# A fitted model's guesses

Q: What does ML-r2SCAN+rVV10 give for NaMgAs [P4/nmm]?
A: The widest gap in the phonon density of states is 13 1/cm.

Q: What does ML-r²SCAN give for SrIn<sub>4</sub>GeSe<sub>8</sub> [P2<sub>1</sub>/c]?
A: The widest gap in the phonon density of states is 6 1/cm.

Task: estimate the ML-r²SCAN result for SmZnSbO [R-3m].
Answer: widest gap in the phonon density of states 49 1/cm

Task: estimate the ML-r²SCAN result for RbLiSO4 [P21/c].
Answer: widest gap in the phonon density of states 341 1/cm

Task: estimate the ML-r²SCAN result for AlF3 [Fd-3m].
Answer: widest gap in the phonon density of states 26 1/cm

Q: What does ML-r²SCAN give for In<sub>3</sub>Ga<sub>14</sub>Ir<sub>32</sub>Au<sub>9</sub> [P2<sub>1</sub>/m]?
A: The widest gap in the phonon density of states is 0 1/cm.

Task: estimate the ML-r2SCAN+rVV10 result for Cs2ReBr6 [Fm-3m].
Answer: widest gap in the phonon density of states 50 1/cm

Q: What does ML-r²SCAN give for Co2GaTeO6 [#14]?
A: The widest gap in the phonon density of states is 19 1/cm.

Q: What does ML-r2SCAN+U give for Sr6CrMo3F29 [P21]?
A: The widest gap in the phonon density of states is 51 1/cm.

Q: What does ML-r²SCAN give for Ba<sub>3</sub>As<sub>6</sub>Ti<sub>4</sub>O<sub>26</sub> [P-62m]?
A: The widest gap in the phonon density of states is 108 1/cm.

Q: What does ML-r²SCAN give for GaB<sub>12</sub>C<sub>2</sub> [Cm]?
A: The widest gap in the phonon density of states is 102 1/cm.

Task: estimate the ML-r²SCAN result for Ca<sub>4</sub>SiAs<sub>4</sub> [P4<sub>2</sub>/nmc].
Answer: widest gap in the phonon density of states 83 1/cm

Q: What does ML-r²SCAN give for Sc<sub>4</sub>Zn<sub>3</sub>Si<sub>2</sub>Sb<sub>2</sub>S<sub>6</sub> [I4/mmm]?
A: The widest gap in the phonon density of states is 5 1/cm.

Task: estimate the ML-r²SCAN result for Sr<sub>3</sub>At<sub>6</sub>H [P-4m2].
Answer: widest gap in the phonon density of states 1020 1/cm

Q: What does ML-r2SCAN+rVV10 give for manganese(VI) oxide [C2/m]?
A: The widest gap in the phonon density of states is 484 1/cm.

Q: What does ML-r²SCAN give for Ca<sub>2</sub>CuCrO<sub>6</sub> [P2<sub>1</sub>/c]?
A: The widest gap in the phonon density of states is 35 1/cm.